Surrogate-model predictions (not first-principles results).

When the (001) surface of C9H3N3 [P21] (from the bulk band edges) is calculated with ML-hybrid DFT (HSE06), the conduction band minimum below the vacuum level is 3.0 eV. When the (010) surface of TeO2 [Pmc21] (from the bulk band edges) is calculated with ML-hybrid DFT (HSE06), the conduction band minimum below the vacuum level is 3.6 eV. We ran ML-hybrid DFT (HSE06) on the (11-20) facet of RuLaBa3O6 [R-3c] (from the bulk band edges) and found that its conduction band minimum below the vacuum level is 1.0 eV. When the (221) facet of TaFeO4 [Cmmm] (from the bulk band edges) is calculated with ML-hybrid DFT (HSE06), the conduction band minimum below the vacuum level is 4.9 eV. When the (11-1) surface of Sb8Se3Te9 [P-1] (from the bulk band edges) is calculated with ML-hybrid DFT (HSE06), the conduction band minimum below the vacuum level is 4.3 eV. When the (011) facet of Bi8Se3S9 [P-1] (from the bulk band edges) is calculated with ML-hybrid DFT (HSE06), the conduction band minimum below the vacuum level is 4.4 eV. We ran ML-hybrid DFT (HSE06) on the (110) facet of Mn2P2O7 [C2/m] (from the bulk band edges) and found that its conduction band minimum below the vacuum level is 1.7 eV. We ran ML-hybrid DFT (HSE06) on the (10-1) facet of ZnNd7K7SeO14 [P1] (from the bulk band edges) (remark: 4f levels left out) and found that its conduction band minimum below the vacuum level is 0.0 eV. We ran ML-hybrid DFT (HSE06) on the (1-10) facet of Ag6Ti2LiNaS8 [P1] (from the bulk band edges) and found that its conduction band minimum below the vacuum level is 3.7 eV. When the (110) surface of Cu3TaTe4 [P-43m] (from the bulk band edges) is calculated with ML-hybrid DFT (HSE06), the conduction band minimum below the vacuum level is 3.1 eV. We ran ML-DFT (r2SCAN) on the (010) facet of V2Ca2O7 [C2/m] (from the bulk band edges) and found that its conduction band minimum below the vacuum level is 2.4 eV. When the (213) surface of Sr2Mn2OS2F2 [I4/mmm] (from the bulk band edges) is calculated with ML-DFT (r2SCAN), the conduction band minimum below the vacuum level is 1.9 eV. When the (110) facet of VSmO4 [Cmc21] (from the bulk band edges) is calculated with ML-DFT (r2SCAN) (remark: 4f levels left out), the conduction band minimum below the vacuum level is 3.7 eV. When the (11-20) facet of BeMg7Ge2Sb4As4 [R3] (from the bulk band edges) is calculated with ML-hybrid DFT (HSE06), the conduction band minimum below the vacuum level is 3.8 eV. When the (110) surface of CrNbO4 [I41md] (from the bulk band edges) is calculated with ML-hybrid DFT (HSE06), the conduction band minimum below the vacuum level is 4.7 eV. We ran ML-hybrid DFT (HSE06) on the (010) surface of PbO [Cmce] (from the bulk band edges) and found that its conduction band minimum below the vacuum level is 2.5 eV. We ran ML-hybrid DFT (HSE06) on the (010) facet of InZnLiB3S6 [Cc] (from the bulk band edges) and found that its conduction band minimum below the vacuum level is 3.2 eV. We ran ML-hybrid DFT (HSE06) on the (100) facet of Be2K2Si8O19 [C2] (from the bulk band edges) and found that its conduction band minimum below the vacuum level is 0.6 eV. We ran ML-DFT (r2SCAN) on the (010) surface of Hf3Pa5Pb2O20 [Cc] (from the bulk band edges) and found that its conduction band minimum below the vacuum level is 3.3 eV. We ran ML-DFT (r2SCAN) on the (100) facet of ScZn2O3F [I4mm] (from the bulk band edges) and found that its conduction band minimum below the vacuum level is 3.3 eV. When the (110) facet of MnBa4Ge3O12 [Im-3m] (from the bulk band edges) is calculated with ML-hybrid DFT (HSE06), the conduction band minimum below the vacuum level is 4.9 eV. When the (001) facet of CaLi2SiO4 [I-42m] (from the bulk band edges) is calculated with ML-DFT (r2SCAN), the conduction band minimum below the vacuum level is -1.2 eV. We ran ML-hybrid DFT (HSE06) on the (011) facet of Sr3SiO [Imma] (from the bulk band edges) and found that its conduction band minimum below the vacuum level is 1.9 eV. We ran ML-hybrid DFT (HSE06) on the (100) facet of Ga2HgSe4 [I-4] (from the bulk band edges) and found that its conduction band minimum below the vacuum level is 5.0 eV.